Machine-learning estimates, not calculations

Calculations on a film of cubic ScSb (100) on cubic ScAs (100) with ML-estimated r2SCAN+rVV10 yield a work of interfacial separation of 0.62 J m⁻².
Calculations on P6/mmm AlB2(10-11) on P63/mcm Sc5Ge3(10-10) with ML-estimated r2SCAN+rVV10 yield a work of interfacial separation of 3.32 J m⁻².
Calculations on a film of cubic V3Ge (110) on orthorhombic LaLuO3 (100) with ML-estimated r2SCAN+rVV10 (remark: this method failed a lab check: work of separation) yield a work of interfacial separation of 2.23 J m⁻².
With ML-estimated r2SCAN+rVV10, we obtain for a film of cubic Laves phase PrMg2 (110) on NaCl-type ThP (100) a work of interfacial separation of 1.63 J m⁻².
With ML-estimated r2SCAN+rVV10, we obtain for a film of cubic LaPd3 (111) on rhombohedral NiCl2 (0001) (remark: this method failed a lab check: work of separation) a work of interfacial separation of 0.52 J m⁻².
With ML-estimated r2SCAN+rVV10, we obtain for a film of orthorhombic PdGe (011) on trigonal Ti2O (10-10) a work of interfacial separation of 3.42 J m⁻².
With ML-estimated r2SCAN+rVV10, we obtain for P63/mmc Co(0001) on P63/mmc CuS(0001) a work of interfacial separation of 2.69 J m⁻².
Calculations on a film of hexagonal WC (10-11) on orthorhombic Sr2Sn (001) with ML-estimated r2SCAN+rVV10 (remark: this method failed a lab check: work of separation) yield a work of interfacial separation of 1.8 J m⁻².
Calculations on a film of hexagonal Dy (10-11) on rhombohedral LiRhO2 (0001) with ML-estimated r2SCAN+rVV10 (remark: this method failed a lab check: work of separation) yield a work of interfacial separation of 2.57 J m⁻².
With ML-estimated r2SCAN+rVV10, we obtain for a film of body-centered cubic Mo (110) on cubic ErSb (100) a work of interfacial separation of 2.54 J m⁻².
With ML-estimated r2SCAN+rVV10, we obtain for a film of cubic CoSi (100) on cubic AgCl (100) (remark: this method failed a lab check: work of separation) a work of interfacial separation of 1.19 J m⁻².
With ML-estimated r2SCAN+rVV10, we obtain for orthorhombic perovskite-type CaZrO3 (001) covered by Pd (111) (remark: this method failed a lab check: a work of adhesion's change between two substrates) a work of separation (WoS) of 1.36 J m⁻².